crystal, symmetry, case, method, remark, result
BaNbS3, Pm-3m, (211) surface plane, ML-r2SCAN meta-GGA, -, surface energy per unit area 0.53 J/m²
glassy Si0.68Al0.17Ba0.15Ox, -, -, ML-r2SCAN+rVV10, a learned potential made the glass, formation energy E_f -3.09 eV atom⁻¹
"SiO2/HfO2 (amorphous, oxide dipole layer with Sn/Tm = 75/25)", -, -, ML-r2SCAN meta-GGA, a learned potential made the glass; this method failed a lab check; the HfO2 is largely crystalline, Vth shift -0.065 V
Pd, P6_3/mmc, dilute substitutional oxygen impurity, ML-r2SCAN+rVV10, -, dissolution energy from the elemental solute 0.57 eV